Surrogate-model predictions for possibly hypothetical materials

MgTi2O2(PO4)2 in P21/c, No. 14 | ML-HSE06 | electronic permittivity: 3.3
Ce3ScS6 in R-3, No. 148 | ML-HSE06 | electronic permittivity: 5.5
ordered Ba0.25Ca0.75CO3 in R32, No. 155 | ML-HSE06 | electronic permittivity: 2.6
RbCuMo2O8 in P-3, No. 147 | ML-r²SCAN | electronic permittivity by r2SCAN: 4.3
Ba3CaPtO6 in R-3c, No. 167 | ML-r²SCAN | electronic permittivity: 4.4
ordered Zn0.25Cd0.75Te in Amm2, No. 38 | ML-r2SCANh | electronic permittivity: 7.1
Sr2FeSO6 in P1 | ML-HSE06 | electronic permittivity: 3.3
NaTb(SO4)2·H2O in P3121, No. 152 | ML-r²SCAN | electronic permittivity: 2.6
TlCu2NbO4 in Ama2, No. 40 | ML-HSE06 | electronic permittivity: 5.0
Mg3CdO4 in P-1 | ML-r²SCAN | electronic permittivity by r2SCAN: 3.5
K2HgTiSe4 in I-42m, No. 121 | ML-r2SCANh | electronic permittivity: 5.5
Rb2MnHfS4 in Pc, No. 7 | ML-r2SCAN and HSE06 | electronic permittivity: 3.8
Ca3Fe3IrN5 in Pbca, No. 61 | ML-HSE06 | electronic permittivity: 10
ordered In0.2Al0.8As in I-4, No. 82 | ML-r²SCAN | electronic permittivity by r2SCAN: 9
YHf3O3N3 in R-3, No. 148 | ML-HSE06 | electronic permittivity: 5.3
B2(SO3)2(SO4) in Cm, No. 8 | ML-r2SCANh | electronic permittivity: 2.4